Formula; Method; Remark; Barrier height Φ_Bn [eV]
NiTe₂–single-layer TiS₃ interface; ML-r2SCAN+rVV10 with HSE06 band edges; this method failed a lab check; 0.3
PdBi₂–single-layer antimonene interface; ML-r2SCAN+rVV10 with HSE06 band edges; this method failed a lab check; 0.6
VSe₂–single-layer phosphorene interface; ML-r2SCAN+rVV10 with HSE06 band edges; this method failed a lab check; 1.2
Al(111)–single-layer HfS₂ interface; ML-r2SCAN+rVV10 with HSE06 band edges; this method failed a lab check; 0.3
Zn(101̄0)–single-layer GeS interface; ML-r2SCAN+rVV10 with HSE06 band edges; this method failed a lab check; 0.9
Ru(101̄0)–single-layer WSi₂N₄ interface; ML-r2SCAN+rVV10 with HSE06 band edges; this method failed a lab check; 0.6
WSi₂(110)–single-layer HfS₂ interface; ML-r2SCAN+rVV10 with HSE06 band edges; this method failed a lab check; 0.3
Zn(0001)–single-layer WSSe (S side down) interface; ML-r2SCAN+rVV10 with HSE06 band edges; this method failed a lab check; 0.4
monolayer BiOCl on Ta(100); ML-r2SCAN+rVV10 with HSE06 band edges; this method failed a lab check; -0.6
NbSe₂–single-layer Sb₂Te₃ interface; ML-r2SCAN+rVV10 with HSE06 band edges; this method failed a lab check; 0.6
Co(0001)–single-layer ZrS₃ interface; ML-r2SCAN+rVV10 with HSE06 band edges; this method failed a lab check; 0.2
monolayer InSe on Ir(110); ML-r2SCAN+rVV10 with HSE06 band edges; this method failed a lab check; 0.7
RhTe₂–single-layer α-In₂Se₃ (tetrahedral In down) interface; ML-r2SCAN+rVV10 with HSE06 band edges; this method failed a lab check; 1.0
Ti(0001)–single-layer BiOCl interface; ML-r2SCAN+rVV10 with HSE06 band edges; this method failed a lab check; 0.7
Pt(111)–single-layer phosphorene interface; ML-r2SCAN+rVV10 with HSE06 band edges; this method failed a lab check; 0.4
Ta₂Se–single-layer MoSe₂ interface; ML-r2SCAN+rVV10 with HSE06 band edges; this method failed a lab check; 0.3
Cu(111)–single-layer SnSe₂ interface; ML-r2SCAN+rVV10 with HSE06 band edges; this method failed a lab check; 0.0
Ir(111)–single-layer ZrS₂ interface; ML-r2SCAN+rVV10 with HSE06 band edges; this method failed a lab check; 0.7
NiAl(110)–single-layer arsenene interface; ML-r2SCAN+rVV10 with HSE06 band edges; this method failed a lab check; 0.7
TiC(100)–single-layer α-In₂Se₃ (octahedral In down) interface; ML-r2SCAN+rVV10 with HSE06 band edges; this method failed a lab check; -0.4
monolayer MoSSe (Se side down) on Cu3Au(111); ML-r2SCAN+rVV10 with HSE06 band edges; this method failed a lab check; 0.8
monolayer SnS on In(001); ML-r2SCAN+rVV10 with HSE06 band edges; this method failed a lab check; 0.8
Pd(111)–single-layer WSSe (S side down) interface; ML-r2SCAN+rVV10 with HSE06 band edges; this method failed a lab check; 0.9
Mo(111)–single-layer Bi₂Se₃ interface; ML-r2SCAN+rVV10 with HSE06 band edges; this method failed a lab check; -0.6
Au(111)–single-layer PtS₂ interface; ML-r2SCAN+rVV10 with HSE06 band edges; this method failed a lab check; 0.9
monolayer GeSe on Ru(11-20); ML-r2SCAN+rVV10 with HSE06 band edges; this method failed a lab check; 0.9
NbS₂–single-layer ZrSe₂ interface; ML-r2SCAN+rVV10 with HSE06 band edges; this method failed a lab check; 1.0
monolayer PdS2 on Cu(111); ML-r2SCAN+rVV10 with HSE06 band edges; this method failed a lab check; 0.6
NiSi₂(111)–single-layer GeS interface; ML-r2SCAN+rVV10 with HSE06 band edges; this method failed a lab check; 1.1
Cu₃Au(111)–single-layer PtTe₂ interface; ML-r2SCAN+rVV10 with HSE06 band edges; this method failed a lab check; 0.8
1T-TaS₂–single-layer α-In₂Se₃ (octahedral In down) interface; ML-r2SCAN+rVV10 with HSE06 band edges; this method failed a lab check; 0.0
As(0001)–single-layer h-BN interface; ML-r2SCAN+rVV10 with HSE06 band edges; this method failed a lab check; 3.3